A fitted model's guesses for possibly hypothetical materials (not first-principles results).

CaBi$_{2}$/Ge (111) stack by ML-r2SCAN with HSE06 band edges (remark: this method failed a lab check) → electron barrier 0.51 eV
Mo/4H-SiC (0001) stack by ML-r2SCAN with HSE06 band edges (remark: this method failed a lab check) → electron barrier 1.14 eV
Ru$_{2}$P/GaN (10$\bar{1}$0) stack by ML-r2SCAN with HSE06 band edges (remark: this method failed a lab check) → electron barrier 1.04 eV
Zr$_{3}$In/AlGaSb$_{2}$ (001) stack by ML-r2SCAN with HSE06 band edges (remark: this method failed a lab check) → electron barrier 0.41 eV
PtAl2 on H-terminated diamond(001) by ML-r2SCAN with HSE06 band edges (remark: this method failed a lab check) → electron barrier 4.84 eV
HfN/c-BN (110) stack by ML-r2SCAN with HSE06 band edges (remark: this method failed a lab check) → electron barrier 3.15 eV
NbO on Si(111), with segregated Cl by ML-r2SCAN with HSE06 band edges (remark: this method failed a lab check) → electron barrier 0.41 eV
RhO$_{2}$/6H-SiC (000$\bar{1}$) stack by ML-r2SCAN with HSE06 band edges (remark: this method failed a lab check) → electron barrier 1.98 eV
ScNi2Ga on AlGaAs2(001) by ML-r2SCAN with HSE06 band edges (remark: this method failed a lab check) → electron barrier 0.61 eV
ScIn3 on Cd2SeTe(001) by ML-r2SCAN with HSE06 band edges (remark: this method failed a lab check) → electron barrier -0.29 eV
LaPd$_{5}$/Ge (100) stack by ML-r2SCAN with HSE06 band edges (remark: this method failed a lab check) → electron barrier 0.58 eV
NbGe$_{2}$/Ge (111) stack by ML-r2SCAN with HSE06 band edges (remark: this method failed a lab check) → electron barrier 0.61 eV
AuCu/InAlAs$_{2}$ (110) stack by ML-r2SCAN with HSE06 band edges (remark: this method failed a lab check) → electron barrier 0.68 eV
NbSn$_{2}$/Ge (110) stack by ML-r2SCAN with HSE06 band edges (remark: this method failed a lab check) → electron barrier 0.61 eV
PtSn$_{4}$/diamond (100) stack by ML-r2SCAN with HSE06 band edges (remark: this method failed a lab check) → electron barrier 4.59 eV
Ni2Ga3 on CdZnTe2(110) by ML-r2SCAN with HSE06 band edges (remark: this method failed a lab check) → electron barrier 0.59 eV
CrSi/GaN (0001) stack by ML-r2SCAN with HSE06 band edges (remark: this method failed a lab check) → electron barrier 0.97 eV
PtSn2 on GaN(0001) by ML-r2SCAN with HSE06 band edges (remark: this method failed a lab check) → electron barrier 0.94 eV
HfSi$_{2}$/GaN (000$\bar{1}$) stack by ML-r2SCAN with HSE06 band edges (remark: this method failed a lab check) → electron barrier 0.90 eV
TaC on ZnO(0001) by ML-r2SCAN with HSE06 band edges (remark: this method failed a lab check) → electron barrier -0.51 eV
ZrW2 on AlGaN2(000-1) by ML-r2SCAN with HSE06 band edges (remark: this method failed a lab check) → electron barrier 0.97 eV
Ni$_{2}$In/Ge (100) stack by ML-r2SCAN with HSE06 band edges (remark: this method failed a lab check) → electron barrier 0.57 eV
La$_{3}$Sn$_{7}$/Si (100) stack, with interfacial Bi by ML-r2SCAN with HSE06 band edges (remark: this method failed a lab check) → electron barrier 0.26 eV
NiZn/F-terminated diamond (100) stack by ML-r2SCAN with HSE06 band edges (remark: this method failed a lab check) → electron barrier 1.22 eV
HfMo2 on ZnSe(110) by ML-r2SCAN with HSE06 band edges (remark: this method failed a lab check) → electron barrier 0.58 eV
Ni5Ga3 on InAlAs2(110) by ML-r2SCAN with HSE06 band edges (remark: this method failed a lab check) → electron barrier 0.47 eV
YGa2 on Si(001), with segregated In by ML-r2SCAN with HSE06 band edges (remark: this method failed a lab check) → electron barrier 0.28 eV
VPd$_{2}$/SiGe (110) stack by ML-r2SCAN with HSE06 band edges (remark: this method failed a lab check) → electron barrier 0.77 eV
Ni3Sb on diamond(111) by ML-r2SCAN with HSE06 band edges (remark: this method failed a lab check) → electron barrier 4.19 eV
NbB on c-BN(001) by ML-r2SCAN with HSE06 band edges (remark: this method failed a lab check) → electron barrier 3.07 eV
ScNi$_{2}$Ga/Ga$_{2}$AsSb (110) stack by ML-r2SCAN with HSE06 band edges (remark: this method failed a lab check) → electron barrier -0.11 eV
Ir on AlGaSb2(110) by ML-r2SCAN with HSE06 band edges (remark: this method failed a lab check) → electron barrier 0.41 eV